Approximate values from a learned model for real and hypothetical materials (not simulated directly):

Li₂Cu₂O₃ (P1̄), Cu_{O} center; ML-r2SCAN with HSE06 band edges (remark: further charges may be stable); transition level above valence band (+1/0): 1.48 eV